Machine-learning estimates, not calculations

estimated HSE06 predicts that Cd_C + V_C complex carrying total charge 0 in 4H-SiC has a kinetic barrier to long-range diffusion of 4.95 eV. estimated r2SCAN predicts that Al on interstitial sites in charge state +1 in rutile GeO2 has a migration barrier of 1.64 eV. ML-estimated r2SCAN gives Ta in interstitial configuration, q = 0 in orthorhombic YF3 a diffusion barrier of 1.3 eV. ML-estimated r2SCAN predicts that interstitial Hf diffusion in Y2O3 in Ia-3 (bixbyite, charge +4) has an activation energy for migration of 2.04 eV. ML-r2SCAN predicts that Nb migration by the vacancy mechanism in MgO in Fm-3m (rock-salt, on Mg's site, paired with a vacancy of Mg, charge -1) has an activation energy for migration of 3.19 eV. surrogate r2SCAN predicts that Ge_i(+2) in GaSb (zinc-blende) has a rate-limiting migration barrier of 0.99 eV.